Estimated by a model fitted to DFT

ML-HSE06 hybrid DFT predicts that substitutional zinc next to substitutional zinc (Zn_Ge–Zn_Ge) in Ge (remark: shallow levels aren't counted) has a transition level ε(-2/-3) measured from the VBM of 0.49 eV.

ML-estimated HSE06 hybrid DFT predicts that a vacancy of Zr next to interstitial Cr in monoclinic ZrO2 (P21/c) has a complex binding energy (positive = bound) for V_Zr (q = -4) + Cr_i (q = +2) -> (V_Zr-Cr_i) (q = -2) of 3.99 eV.

surrogate HSE06 hybrid DFT gives germanium on the scandium site next to zirconium on the scandium site (Ge_Sc–Zr_Sc) in cubic Sc2O3 a complex binding energy (positive = bound) for Ge_Sc (q = +1) + Zr_Sc (q = +1) -> (Ge_Sc-Zr_Sc) (q = +2) of -0.07 eV.

ML-predicted HSE06 hybrid DFT gives Ni migration by the interstitial mechanism in Al2O3 (R-3c) (corundum, charge +1) a migration barrier of 2.02 eV.